Task: estimate the ML-r²SCAN result for Ba4TiO6 (R-3c, No. 167).
Answer: static relative permittivity 32.9